Estimates, from a fitted model

ML-estimated volume per atom [Å³]:
Ca₂F₇Ga | 13.12
CuH₄O₈P₂ | 10.05
Li3Ca3InP4 | 20.8
Si2AsC6NCl2O18 | 16.40
GdGeO₆Sb | 12.34
BBa₃N₃ | 21.0
Na5GeP3 | 22.9
LaRu (Pm-3m) | 23.0
Al₂CuF₂O₇Ru₂ | 10.41
ClFH₂K₆Sb₂ | 29.1
Ba₀.₈₅Yb₀.₁₅PtSi₃ (I4mm) | 19.48
CaSeO3 | 14.19
As₄BiK₉S₁₆ | 28.3
FeH₂KO₉Se₂ | 12.99
Br₆P₄SnZn₇ | 24.2
C₇I₃Sn | 25.9
Bi₂F₄O | 14.38
Li₂Y | 25.7
Yb2Cu8Ni2Bi9Pd3 | 19.69
Ba2Li2N10Sr2Zr5 | 15.33
BrF₇HRb | 15.23
Ca₁₁O₂₄W₄ (I4₁) | 12.89
AuPdSm | 20.4
AlSc₂ | 21.2
GaAsH₉C₃Cl₃O | 13.77
CaNd₂S₁₀Ti₃ | 20.4
CrCu₁₃S₁₆Sn₃ | 18.97
Ge₂Lu₄O₇Se₃ | 15.22
As₅K₈SSn | 32.4
Rb3Y2Br9 | 35.5
B₈CuPdS₁₇Tb₂ | 18.31
As₂FeNaO₇ | 12.61